Estimated by a model fitted to DFT

Q: What does ML-estimated r2SCAN+rVV10 give for a film of CoSi(100) (P2_13) on InTe(100) (Fm-3m)?
A: The work of interfacial separation is 1.49 J/m².